According to ML-r2SCAN+rVV10, monolayer GeS on Pt(110) has a unrelaxed work of separation of 3.66 J/m².

At the ML-hybrid DFT (HSE06) level, tetragonal AgMg₃₁O₃₂ (No. 83) shows an electronic permittivity of 3.19.